Estimates, from a fitted model

For each compound: ML-estimated energy gap [electron volts]; ML-estimated heat of formation [eV atom⁻¹]; ML-estimated tensile modulus [GPa]; ML-estimated atomic volume Ω [Å³]
Sr2Co0.96Fe0.04Te0.9O6: 3.05 -2.3 141 12.4
CsNbSO6: 3.67 -2.2 60 16.6
KBi0.96Sb0.04: 0.28 -0.44 20.1 39
SnIn2CsNaS6: 2.77 -0.9 31.2 28
Tl6FeTe2O10: 2.17 -1.1 55 17.1
Nd0.002Y0.998VO4: 3.79 -3.2 139 13.3
InAlO3: 4.30 -2.7 268 10.7
Li3BaMoN3: 1.91 -0.76 103 13.6